# Output of a DFT surrogate

In₀.₈₇₅Al₀.₁₂₅As₀.₅P₀.₅/In₀.₈₁₂₅Al₀.₁₈₇₅As₀.₈₁₂₅Sb₀.₁₈₇₅ heterojunction, pseudomorphic on GaSb(001) | ML-HSE06 + SOC (remark: this method failed a lab check) | conduction band offset (second layer relative to the first layer): -0.11 eV
In₀.₃₇₅Al₀.₆₂₅As₀.₈₁₂₅P₀.₁₈₇₅/InGaAs (In fraction 0.375) heterojunction, pseudomorphic on InP(001) | ML-HSE06 + SOC (remark: this method failed a lab check) | conduction band offset (second layer relative to the first layer): -0.76 eV
In₀.₀₆₂₅Al₀.₃₁₂₅Ga₀.₆₂₅As/In₀.₆₈₇₅Ga₀.₃₁₂₅As₀.₅P₀.₅ heterojunction, pseudomorphic on Zn₀.₂₅Mg₀.₇₅S(110) | ML-HSE06 + SOC (remark: this method failed a lab check) | conduction band offset (second layer relative to the first layer): -0.46 eV
InGaAs (In fraction 0.25)/AlGaAs (Al fraction 0.0625) heterojunction, pseudomorphic on InP(001) | ML-HSE06 + SOC (remark: this method failed a lab check) | conduction band offset (second layer relative to the first layer): 0.21 eV
Al₀.₉₃₇₅Ga₀.₀₆₂₅P₀.₇₅Sb₀.₂₅/AlGaAs (Al fraction 0.375) heterojunction, pseudomorphic on GaAs(001) | ML-HSE06 + SOC (remark: this method failed a lab check) | conduction band offset (second layer relative to the first layer): 0.42 eV
In₀.₂₅Al₀.₀₆₂₅Ga₀.₆₈₇₅N/ZnO heterojunction, pseudomorphic on GaN(0001) | ML-HSE06 + SOC (remark: this method failed a lab check) | conduction band offset (second layer relative to the first layer): 0.21 eV
ZnSe0.6875Te0.3125/Si0.125Ge0.875 on Al0.75Ga0.25As(001) | ML-HSE06 + SOC (remark: this method failed a lab check) | conduction band offset (second layer relative to the first layer): -0.14 eV
CdTe/In0.8125Al0.1875Sb on Zn0.1875Cd0.8125Te(001) | ML-HSE06 + SOC (remark: this method failed a lab check) | conduction band offset (second layer relative to the first layer): -0.20 eV
AlAs/In0.5625Al0.125Ga0.3125As0.5P0.5 on In0.375Ga0.625As(001) | ML-HSE06 + SOC (remark: this method failed a lab check) | conduction band offset (second layer relative to the first layer): -0.26 eV
In₀.₅Ga₀.₅As₀.₃₁₂₅P₀.₆₈₇₅/In₀.₀₆₂₅Al₀.₉₃₇₅As₀.₆₈₇₅P₀.₃₁₂₅ heterojunction, pseudomorphic on GaAs₀.₂₅P₀.₇₅(001) | ML-HSE06 + SOC (remark: this method failed a lab check) | conduction band offset (second layer relative to the first layer): -0.22 eV
Ge/Si₀.₄₀₆₂₅Ge₀.₅₆₂₅Sn₀.₀₃₁₂₅ heterojunction, pseudomorphic on Si₀.₈₇₅Ge₀.₁₂₅(001) | ML-HSE06 + SOC (remark: this method failed a lab check) | conduction band offset (second layer relative to the first layer): -0.20 eV
In₀.₅₆₂₅Al₀.₀₆₂₅Ga₀.₃₇₅As/In₀.₇₅Al₀.₂₅As₀.₅P₀.₅ heterojunction, pseudomorphic on InP(001) | ML-HSE06 + SOC (remark: this method failed a lab check) | conduction band offset (second layer relative to the first layer): 0.38 eV
Ge/AlPSb (Sb fraction 0.3125) heterojunction, pseudomorphic on In₀.₆₂₅Al₀.₃₇₅P(001) | ML-HSE06 + SOC (remark: this method failed a lab check) | conduction band offset (second layer relative to the first layer): -0.03 eV
InGaAs (In fraction 0.25)/In₀.₇₅Ga₀.₂₅As₀.₃₁₂₅P₀.₆₈₇₅ heterojunction, pseudomorphic on GaAs₀.₀₆₂₅P₀.₉₃₇₅(001) | ML-HSE06 + SOC (remark: this method failed a lab check) | conduction band offset (second layer relative to the first layer): -0.10 eV
ZnS₀.₂₅Se₀.₁₂₅Te₀.₆₂₅/InAlAs (In fraction 0.5) heterojunction, pseudomorphic on InP(001) | ML-HSE06 + SOC (remark: this method failed a lab check) | conduction band offset (second layer relative to the first layer): -0.39 eV
AlAsP (P fraction 0.6875)/Ge heterojunction, pseudomorphic on GaAs₀.₈₇₅P₀.₁₂₅(001) | ML-HSE06 + SOC (remark: this method failed a lab check) | conduction band offset (second layer relative to the first layer): 0.35 eV
InAsP (P fraction 0.625)/GaSb heterojunction, pseudomorphic on GaSb(110) | ML-HSE06 + SOC (remark: this method failed a lab check) | conduction band offset (second layer relative to the first layer): 0.77 eV
In0.25Al0.1875Ga0.5625As/AlAs0.5Sb0.5 on AlSb(001) | ML-HSE06 + SOC (remark: this method failed a lab check) | conduction band offset (second layer relative to the first layer): 0.77 eV
In₀.₆₈₇₅Ga₀.₃₁₂₅As₀.₆₂₅P₀.₃₇₅/InP heterojunction, pseudomorphic on GaSb(001) | ML-HSE06 + SOC (remark: this method failed a lab check) | conduction band offset (second layer relative to the first layer): 0.28 eV
In0.3125Ga0.6875As/InP on In0.4375Al0.5625As0.4375P0.5625(110) | ML-HSE06 + SOC (remark: this method failed a lab check) | conduction band offset (second layer relative to the first layer): 0.21 eV
Al0.9375Ga0.0625As0.125P0.875/Al0.3125Ga0.6875As0.3125P0.6875 on GaAs(001) | ML-HSE06 + SOC (remark: this method failed a lab check) | conduction band offset (second layer relative to the first layer): 0.35 eV
In₀.₃₇₅Ga₀.₆₂₅As₀.₃₁₂₅P₀.₆₈₇₅/ZnMgSe (Zn fraction 0.6875) heterojunction, pseudomorphic on In₀.₁₈₇₅Al₀.₂₅Ga₀.₅₆₂₅As(110) | ML-HSE06 + SOC (remark: this method failed a lab check) | conduction band offset (second layer relative to the first layer): 0.22 eV
InP/In0.8125Ga0.1875As0.25P0.75 on GaAs(001) | ML-HSE06 + SOC (remark: this method failed a lab check) | conduction band offset (second layer relative to the first layer): -0.05 eV
InGaAs (In fraction 0.25)/ZnMgSe (Zn fraction 0.875) heterojunction, pseudomorphic on GaAs(001) | ML-HSE06 + SOC (remark: this method failed a lab check) | conduction band offset (second layer relative to the first layer): 0.37 eV